Surrogate-model predictions for materials that may not exist (not simulated directly)

When the (001) surface of KLi3SiO4 (P-1) (from the bulk band edges) is calculated with ML-r2SCAN, the VBM depth below vacuum is 4.88 eV.

We ran ML-r2SCAN+U on Cs$_2$CrPu$_3$O$_{12}$ (R$\bar{3}$m, #166) and found that its enthalpy of formation is -2.49 eV/atom.

When Ca$_9$Ti$_{13}$Be$_3$P$_4$O$_{48}$ (Cmc2$_1$, #36) is calculated with ML-HSE06, on the structure from r2SCANh, the ε$_∞$ (HSE06) is 3.70.

When diphosphorus tetrachloride (P$_2$Cl$_4$) (P1, #1) (temperature: 300) is calculated with ML-r2SCAN+rVV10, the isotopically pure average lattice thermal conductivity at 300 K (r2SCAN, BTE) is 0.62 W/(m K).

When Mg$_4$TiN$_4$ (Cmcm, #63) is calculated with ML-r2SCAN+rVV10, the bulk modulus K is 133 GPa.

When amorphous S20Ge18Se62 is calculated with an ML model of a learned potential, the specific mass is 3.55 g/cc.

When fluorine in an interstitial position in CaCdSi$_2$P$_4$ (C2, #5) is calculated with an ML model of the study of a defect (r2SCAN+rVV10, against HSE06's band edges) (remark: further charges may be stable), the defect formation energy at mid-gap under the most favorable growth conditions is 1.35 eV.

When Ag$_7$O (Amm2, #38) is calculated with ML-r2SCAN, the intrinsic resistivity at 300 K is 11.1 micro-ohm cm.

We ran ML-r2SCAN on CsSbO2 (C2/c) and found that its optical dielectric constant is 3.39.

We ran ML-r2SCAN on the (21-31) surface of La3Hf2ZnN2 (R-3c) and found that its work function φ is 2.84 eV.

We ran ML-r2SCAN+rVV10 on CoSi$_2$(111)/single-layer SnS$_2$ and found that its work of adhesion W$_{adh}$ for rigid separation is 0.90 J/m^2.

We ran ML-r2SCAN+rVV10 on La at infinite dilution in carbon (C) (P6$_3$/mmc, #194) and found that its ΔH$_{sol}$ (elemental solute reference) is 6.91 eV.

When Fr2ZrS3 (Cmcm) is calculated with ML-HSE06, the optical dielectric constant is 4.24.

We ran ML-r2SCAN+rVV10 on a two-layer AsCl$_3$ slab (remark: this method failed a lab check) and found that its work of separation W$_{sep}$ is 0.168 J/m^2.

We ran ML-r2SCAN+rVV10 with HSE06 band edges on an Au(001)/AlPO$_4$(10$\bar{1}$2) stack and found that its n-type Schottky barrier height is 3.31 eV.

When a silver atom occupying a germanium lattice site in SnGeO$_4$ (I4$_1$md, #109) (growth conditions giving the lowest defect formation energy) is calculated with ML-r2SCAN with HSE06 band edges (remark: further charges may be stable), the E$_{form}$ (E$_F$ at midgap) is 3.74 eV.